Approximate values from a learned model for real and hypothetical materials:

Calculations on Se in the Ni matrix (T = 800 K) with ML-r²SCAN yield a ΔG_seg (bulk → GB) of -0.88 eV.
With ML-r²SCAN+rVV10, we obtain for Mg5Ge3P6Te2 in I222 an incompressibility of 57 GPa.
Calculations on Lu3Cu4Si4 in Immm with ML-r²SCAN yield a plasma energy ħω_p of 3.38 eV.
With an ML model of a dielectric-dependent hybrid+SOC, we obtain for the junction between BaSnxHf1−xO3 (x = 0.25) and BaTiO3, coherently strained to (001)-oriented KNbO3 (remark: this method failed a lab check) a conduction band offset (second layer relative to the first layer) of -2.39 eV.
Calculations on Ca(111) (Fm-3m)/HfGeO4(112) (I41/a), fit 2 with ML-r²SCAN+rVV10 (remark: this method failed a lab check) yield a work of separation W_sep of 3.13 J/m2.
With ML-r²SCAN+rVV10, we obtain for InMnLaSe3 in Pnma, #62 an effective hole mass of 1.25 m_e.
Calculations on Ag4SeS4 in I4/m with ML-r²SCAN yield a plasma energy ħω_p of 3.06 eV.
Calculations on Sc8Cu5SiNi5As in P4/mmm, #123 with ML-r²SCAN yield an estimated E_gap of 0.00 eV.
With ML-GW (G0W0 from r²SCAN), we obtain for Mg3Sr5K2H18 in R-3m, #166 an estimated E_gap of 4.61 eV.
With ML-r²SCAN+rVV10, we obtain for Pm-3m CoGa(111) on Pna21 MgGeN2(010) (remark: this method failed a lab check) a work of separation W_sep of 2.43 J/m2.
With ML-r²SCAN+rVV10, we obtain for K3SbO4 in P2/c, #13 an isotope-pure κph at T = 300 K, averaged over directions (BTE, r2SCAN) of 1.71 W/m-K.
With ML-r²SCAN with HSE06 band edges, we obtain for a K substitutional on Ba in barium germanate in C2/c, #15 (at the chemical potential limit most favorable to the defect) (remark: further charges may be stable) a formation energy (EF = Eg/2) of 0.52 eV.
Calculations on Ga(OH)2Cl·2H2O in C2/c, #15 with ML-r²SCAN and r²SCAN+rVV10 yield a high-frequency dielectric constant ε∞ of 2.47.
Calculations on Au3VMg2 in Cmcm, #63 with ML-r²SCAN yield a heat of formation of -0.44 eV/atom.
With ML-r²SCAN, we obtain for Ni14WTi in P4/mmm, #123 a modulus of rigidity (G) of 97 GPa.
Calculations on a-Si0.85Hf0.15O0.8N0.8 with ML-r²SCAN+rVV10 (remark: a learned potential made the glass) yield a ρ of 3.83 g cm⁻³.